Surrogate-model predictions

Sc2O3 in Ia-3, Re migration by the vacancy mechanism, bixbyite, on Sc's site, paired with a vacancy of Sc, charge -3 | surrogate HSE06 | hopping barrier for long-range diffusion: 2.95 eV
silicon, interstitially diffusing Zr with charge +1 | surrogate r2SCAN | diffusion barrier: 2.36 eV
LaAlO3, interstitial Cr atom carrying total charge +1, rhombohedral | estimated HSE06 | energy barrier for diffusion (excluding formation): 1.51 eV
4H-SiC, Si-site Co with an adjacent Si vacancy in charge state +2 | surrogate HSE06 | migration energy: 5.18 eV
monoclinic HfO2, diffusing Si interstitials with charge +2 | ML-estimated r2SCAN | migration energy: 2.68 eV
La2O3 in P-3m1, Cl migration by the vacancy mechanism, hexagonal, on O's site, paired with a vacancy of O, charge +3 | ML-r2SCAN | hopping barrier for long-range diffusion: 1.43 eV
SiGe in F-43m, interstitial Nb diffusion, ordered zinc-blende, charge 0 | ML-r2SCAN | migration barrier: 2.05 eV
rutile GeO2, mobile interstitial Fe, q = +2 | ML-predicted HSE06 | diffusion barrier: 0.8 eV
Al2O3 in C2/m, interstitial molybdenum diffusion, θ-phase, charge +6 | ML-predicted r2SCAN | migration barrier: 2.62 eV
CdTe in F-43m, vacancy-mediated Ca_Cd (V_Cd partner) in the -2 charge state, zinc-blende | surrogate r2SCAN | rate-limiting migration barrier: 1.24 eV
YF3, Br(F) diffusing via V(F) in the +1 charge state, orthorhombic | ML-r2SCAN | activation energy for migration: 1.55 eV
zinc-blende AlAs, +2 state of He in interstitial configuration | ML-HSE06 | migration energy: 1.07 eV